| Crystal | Space group | Case | Theory | Remark | Result |
|---|---|---|---|---|---|
| Ca₃TeO₆ (tricalcium tellurate) | P6₃ | - | ML-DFT-r2SCAN | - | isotopically pure average lattice thermal conductivity at 300 K (r2SCAN, BTE) 4 W/(m·K) |
| Er4Y7Ge6 | Im-3m | - | ML-DFT-r2SCAN | - | mean linear CTE at 300 K 11 10⁻⁶/K |
| Hf₄BiTe₃P₂(001) surface | P2₁/m | - | ML-DFT-PBEsol | - | specific surface energy 0.2 J m-2 |
| interface of β-(AlₓGa₁₋ₓ)₂O₃ (x = 0.375) with β-Al₁.₂₅In₀.₂₅Ga₀.₅O₃, pseudomorphic on β-AlGaO₃(001) | - | - | an ML model of a dielectric-dependent hybrid with spin–orbit coupling | this method failed a lab check | conduction band step from β-Al₀.₇₅Ga₁.₂₅O₃ to β-Al₁.₂₅In₀.₂₅Ga₀.₅O₃ 0.0 eV |
| CeMgNp2V6O23 | I-4m2 | - | ML-DFT-HSE06 | - | predicted energy band gap 2.6 eV |
| Sc₂Ag₃In₅ | Cmc2₁ | - | ML-DFT-r2SCAN | - | modulus of elasticity in shear 27 GPa |
| CsErTe₂(0001) surface | R-3m | from the bulk band edges | ML-DFT-HSE06 | 4f levels left out | ionisation energy 1.7 eV |
| BaSnTi3O9 | P-6c2 | - | ML-HSE06, on the structure from r²SCANh | - | high-frequency dielectric constant (HSE06) 4.1 |
| Os on AlP(001) | - | - | ML-DFT-r2SCAN | - | interface energy 1.9 J m-2 |
| KBePO₄ (potassium beryllium phosphate) | Pna2₁ | (210) slab | ML-DFT-r2SCAN | - | ionisation energy 6.2 eV |
| Mo₂N(100) with a Fe(110) overlayer | - | - | ML-r²SCAN+rVV10 | this method failed a lab check | interface separation energy 4.0 J m-2 |
| Ge₂Sb₂Te₅(0001) on top of CuInSe₂(110) | - | - | ML-r²SCAN+rVV10 | this method failed a lab check | work of separation per unit area 0.3 J m-2 |
| crystalline Lu₃HfN₄ gate electrode on a-ZrO₂ | - | - | ML-DFT-r2SCAN | a learned potential made the glass; this method failed a lab check | metal gate effective work function 3.5 eV |
| BaMoO₄ (barium molybdate(VI)) | C2/m | - | ML-DFT-r2SCAN | - | static k value 8 |
| In₄ZrSe₂S₆ | R3m | - | ML-r²SCAN+rVV10 | - | modulus of elasticity in shear 21 GPa |
| La7Ru2Ca2 | Imm2 | - | ML-DFT-r2SCAN | - | predicted energy band gap 0.0 eV |
| amorphous 32Bi₂O₃-28Ta₂O₅-40PbO (mol%) | - | - | ML-r²SCAN+rVV10 | a learned potential made the glass | modulus of elasticity 48 GPa |
| RuO₂(100) with a CoAl(110) overlayer | - | - | ML-r²SCAN+rVV10 | this method failed a lab check | interface separation energy 3.2 J m-2 |
| W₆₁Ti₂₇Si₁₂ metallic glass | - | - | ML-DFT-r2SCAN | a learned potential made the glass | E_form 0.1 eV per atom |
| CdMnFe₄O₈ | F-43m | - | ML-DFT-HSE06 | - | predicted energy band gap 2.2 eV |
| CH₆BeBr₃P | Pc | - | ML-r²SCAN+rVV10 | - | predicted energy band gap 5.2 eV |
| a-Hf₀.₄₇Al₀.₃₃B₀.₂O₀.₆₉₄N₀.₆₉₄ | - | - | ML-r²SCAN with HSE06's shift | a learned potential made the glass; this method failed a lab check | predicted E_Tauc 3.7 eV |
| ordered CsAl₀.₃In₀.₅Ga₀.₂Se₂ | I-4 | - | ML-r²SCAN+rVV10 | - | isotopically pure average lattice thermal conductivity at 300 K (r2SCAN, BTE) 0.3 W/(m·K) |
| ZrNi₄Sb₂(211) surface | P4₂/mnm | - | ML-RPBE | - | nitrogen adsorption energy calculated with the RPBE functional -0.5 eV |